Crystal & Symmetry & Case & Functional & Remark & Result \\
\hline
Ca6Hf3Mg3Mo4N18 & P-1 & - & ML-r2SCAN & - & max. polar LO freq. 897 1/cm \\
Mg2CdS3 & Cc & interstitial S & ML-r²SCAN+rVV10 with HSE06 band edges & further charges may be stable & transition level ε(+/0) measured down from the CBM 2.93 eV \\
potassium magnesium rhodium fluoride (KMgRhF6) & Imma, no. 74 & - & ML-r2SCAN & - & E_CB2 − E_CB1 0.34 eV \\
intermetallic BaCdGa2Ta & I-4m2, no. 119 & - & ML-r2SCAN & - & abs. cross section per particle volume (small sphere in water, 400–700 nm) 15.3 μm²/μm³ \\
intermetallic NbCoMnGa & I-4m2, no. 119 & - & ML-r2SCAN & - & real relative permittivity (n² − k²) at 633 nm 6.9 \\
gold bismuth oxide (Au2BiO4) & I4/mmm, no. 139 & - & ML-r2SCAN & - & second-order elastic constant C44 19.5 GPa \\
Mg2Pd2Ti3 & C2/m & - & ML-r2SCAN & probably metallic, and in good metals electrons carry most of the heat & minimum lattice thermal conductivity 0.90 W/m·K \\
EuHBr & P4/nmm, no. 129 & - & ML-r2SCAN & - & effective electron mass in the c direction 0.79 mₑ \\
potassium vanadium sulfide (KV4S8) & R-3m, no. 166 & - & ML-r2SCAN & - & magnitude of the spin polarization at the Fermi level 87.4 % \\
strontium mercury molybdenum oxide (SrHgMo2O6) & P21/c, no. 14 & - & ML-r²SCAN+U & - & width of the widest forbidden frequency range between phonon bands 44 1/cm \\
Ce2Y4Cu8Sn9Os3Au4 & Pmmn & - & ML-r2SCAN & - & √⟨v_F²⟩ 3.73 ×10⁵ m/s \\
scandium nickel phosphide (ScNi4P3) & Pnma, no. 62 & - & ML-r2SCAN & - & ρλ along the worst axis 25.4 ×10⁻¹⁶ Ω m² \\